Sr3Cd2Sb2Se2 in Pnnm by ML-HSE06 → estimated direct gap E_g^dir 1.0 eV